{"formula": "a-Nd0.8N0.2O1.7/GaN insulator-semiconductor interface", "xc": "ML-r2SCAN with hybrid band edges", "remark": "a learned potential made the glass; this method failed a lab check; 4f levels left out", "CBM of Nd0.8N0.2O1.7 relative to GaN [eV]": 1.48}
{"formula": "a-Nb0.7Pr0.3Se2.2/4H-SiC insulator-semiconductor interface", "xc": "ML-r2SCAN with hybrid band edges", "remark": "a learned potential made the glass; this method failed a lab check; 4f levels left out", "CBM of Nb0.7Pr0.3Se2.2 relative to 4H-SiC [eV]": 0.19}